Machine-learning estimates, not calculations

At the surrogate HSE06 level, Li at an interstitial site in the first coordination shell of the P_O substitutional defect in monoclinic HfO2 (P21/c) (remark: shallow levels aren't counted) shows a +6/+4 level, VBM-referenced of 1.74 eV.